Machine-learning estimates, not calculations

Compound & Theory & Remark & Work per unit area to separate the interface into two free surfaces [J/m²] \\
\hline
Hf2S (0001) grown on TbPO4 (110) & surrogate r²SCAN+rVV10 & this method failed a lab check: work of separation & 2 \\